Estimates from a network trained on simulations for known or invented materials (not simulated directly)

an ML model of an optimally tuned hybrid run on Sc2O2Se (P63/mmc) finished: estimated band gap = 2.7 eV
ML-GW (G0W0 from r2SCAN) run on Li₃Ge₃N₅ (P1̄, triclinic) finished: estimated band gap = 4.4 eV
ML-hybrid DFT (HSE06) run on C₃H₅ClN₂O (P2₁/c, monoclinic) finished: estimated band gap = 4.9 eV
ML-G0W0 with spin-orbit coupling run on Hg₂Ta₂O₇ pyrochlore finished: estimated band gap = 2.0 eV
ML-hybrid DFT (HSE06) run on Ca3Ti2Zn3Sn7O20 (Cm) finished: estimated band gap = 2.4 eV
ML-DD-r2SCANH with spin-orbit coupling run on CrCuGe₂As₂S₈ (P1̄, triclinic) finished: estimated band gap = 1.9 eV
ML-hybrid DFT (HSE06) run on AgTl₈As₇S₃₂ (P1, triclinic) finished: estimated band gap = 1.3 eV
ML-hybrid DFT (HSE06) run on Ag₄S₂F (Cmcm, orthorhombic) finished: estimated band gap = 0.0 eV
ML-hybrid DFT (HSE06) run on Tm₄HfW₅O₂₄ (P1, triclinic) (remark: 4f levels left out) finished: estimated band gap = 4.7 eV
ML-DD-r2SCANH with spin-orbit coupling run on Li₂SrCaSb₂ (P1̄, triclinic) finished: estimated band gap = 1.3 eV
ML-QSGW run on SrCaCr₂Ge₂ (Pnma, orthorhombic) finished: estimated band gap = 0.5 eV
ML-hybrid DFT (HSE06) run on Na₂YBiTe₄ (Immm, orthorhombic) finished: estimated band gap = 1.9 eV
ML-hybrid DFT (HSE06) run on Cs₄Ag₃MgSbS₃ (C2/m, monoclinic) finished: estimated band gap = 1.8 eV
ML-hybrid DFT (HSE06) run on MgIBr (C2/m, monoclinic) finished: estimated band gap = 4.6 eV
ML-hybrid DFT (HSE06) run on Mn₂NiAl (I4̄m2, tetragonal) finished: estimated band gap = 0.0 eV
ML-hybrid DFT (HSE06) run on C14H12S8Zn2 (I41/a) finished: estimated band gap = 4.2 eV
ML-hybrid DFT (HSE06) run on ScInN2 (Pna21) finished: estimated band gap = 3.0 eV
ML-hybrid DFT (HSE06) run on CePu₂N₄ (Fd3̄m, cubic) finished: estimated band gap = 1.1 eV
an ML model of an optimally tuned hybrid with spin-orbit coupling run on RbCr₂F₇ (C2/c, monoclinic) finished: estimated band gap = 7.1 eV
ML-hybrid DFT (HSE06) run on Ag₂BeGeTe₂S₂ (P2₁2₁2, orthorhombic) finished: estimated band gap = 1.3 eV
ML-hybrid DFT (HSE06) run on Rb2EuBr4 (Pbam) finished: estimated band gap = 3.0 eV
ML-hybrid DFT (HSE06) run on NaMg₃In₆Si₆O₁₈(BO₃)₃(OH)₄ (R3m, rhombohedral) finished: estimated band gap = 4.9 eV
ML-hybrid DFT (HSE06) run on Ba2CrIrO6 (P-1) finished: estimated band gap = 1.3 eV
ML-hybrid DFT (HSE06) run on Li2TiO3(SeO3) (P21/c) finished: estimated band gap = 4.8 eV